Estimates, from a fitted model

For each compound: ML-estimated band gap energy [electron volts]; ML-estimated ΔH_f [eV atom⁻¹]; ML-estimated thermal conductivity k [W/(m K)]; ML-estimated Debye temperature [K]
Li1 Nd1 S2 is 2.97 -2.06 1.99 313
KMg4AsO7 is 5.55 -2.63 2.97 575
hexagonal Al0.74Ga0.26N (P63mc, hexagonal) is 5.18 -1.41 33.4 826
Ag0.65Bi0.45I1.92Mg0.08 is 1.63 -0.42 0.238 108
EuCd0.06Mg1.94Bi2 is 0.27 -0.68 3.48 195
CsYCdTe3 is 1.82 -1.23 0.71 143
Sb0.1Te0.9 is 0.50 -0.03 2.45 146
Sb1.8As0.2Tl4O11 is 2.21 -1.15 4.02 303